Output of a DFT surrogate for materials that may not exist

ML-DFT-r2SCAN gives monoclinic ordered Sn0.25Ge0.75B2Se4 [C2/m] an electronic permittivity by r2SCAN of 8.6.
ML-r2SCAN and r2SCAN+rVV10 gives CsYTe2 [R-3m] an electronic permittivity of 5.80.
ML-HSE06, on the structure from r2SCAN+U predicts that tetragonal InFeNa2O4 [I-4m2] has an electronic permittivity of 3.93.
ML-DFT-HSE06 gives tetragonal Ba3Si2Ge4 [I4122] an electronic permittivity of 14.9.
ML-r2SCAN+U+rVV10 and HSE06 predicts that Cr3SBr7 [P63mc] has an electronic permittivity of 4.88.
ML-r2SCAN and r2SCAN+rVV10 gives trigonal Ta4Nd12Ca6C9O28 [P3m1] an electronic permittivity of 5.42.
ML-DFT-r2SCAN gives orthorhombic ZrIn2MgN4 [Pmn21] an electronic permittivity by r2SCAN of 5.94.
ML-DFT-r2SCAN gives monoclinic HfSn4S6 [Cc] an electronic permittivity by r2SCAN of 9.5.
ML-HSE06, on the structure from r2SCAN predicts that monoclinic ordered Ga0.75Al0.25N [Pm] has an electronic permittivity in HSE06 of 4.89.
ML-HSE06, on the structure from r2SCAN+U predicts that orthorhombic Rb2PO3 [Cmce] has an electronic permittivity of 2.39.
ML-DFT-r2SCAN gives La2TiO5 [C2/m] an electronic permittivity of 4.27.
ML-DFT-HSE06 predicts that monoclinic UBa2K3S6 [C2/m] has an electronic permittivity of 4.07.
ML-DFT-r2SCAN predicts that triclinic InV3ScYB2O15 [P-1] has an electronic permittivity of 3.98.
ML-DFT-HSE06 predicts that tetragonal MnLa2S4 [I4/mmm] has an electronic permittivity of 6.85.
ML-DFT-HSE06 predicts that huntite-type LuAl3B4O12 has an electronic permittivity of 3.00.
ML-r2SCAN and HSE06 predicts that CaMnOS [P63mc] has an electronic permittivity of 4.38.
ML-DFT-HSE06 predicts that orthorhombic PrBS3 [Pna21] has an electronic permittivity of 5.74.
ML-B3LYP predicts that tetragonal CaSc2O4 (calcium scandate) [I41/a] has an electronic permittivity of 3.66.
ML-DFT-r2SCAN predicts that orthorhombic Hg3SbO7Gd [Pna21] has an electronic permittivity by r2SCAN of 5.07.
ML-r2SCAN and r2SCAN+rVV10 predicts that triclinic Al2SnTe3S [P1] has an electronic permittivity of 8.2.
ML-DFT-HSE06 gives tetragonal V2Ce3AsCl3O12 [P4/mmm] an electronic permittivity of 4.73.
ML-DFT-HSE06 predicts that CaNi3(HfO3)4 [R32] has an electronic permittivity of 4.21.
ML-DFT-HSE06 predicts that rhombohedral MnCoPb2O6 [R3] has an electronic permittivity of 8.5.
ML-DFT-r2SCAN gives monoclinic Cd2Zn2Sr2P7 [C2/m] an electronic permittivity of 10.4.
ML-DFT-HSE06 predicts that tetragonal Y2WO6 (yttrium oxytungstate) [P42/mnm] has an electronic permittivity of 4.18.
ML-DFT-HSE06 predicts that monoclinic ordered Mg0.5Hg0.5As4 [P21] has an electronic permittivity of 12.1.
ML-DFT-r2SCAN gives Cu2InVS4 [Ama2] an electronic permittivity by r2SCAN of 7.71.
ML-DFT-HSE06 predicts that orthorhombic Mg3O9S2 [Cmcm] has an electronic permittivity of 2.37.
ML-r2SCAN+rVV10 and PBEsol+U gives trigonal UBi2Rb2Se6 [P-31m] an electronic permittivity of 7.47.
ML-DFT-r2SCAN gives orthorhombic GaBaNaS3 [Pnma] an electronic permittivity of 4.48.
ML-DFT-r2SCAN predicts that trigonal In2Mg2SeS4 [P-3m1] has an electronic permittivity by r2SCAN of 5.51.
ML-DFT-r2SCAN gives triclinic SnNa3Br7 [P1] an electronic permittivity by r2SCAN of 3.18.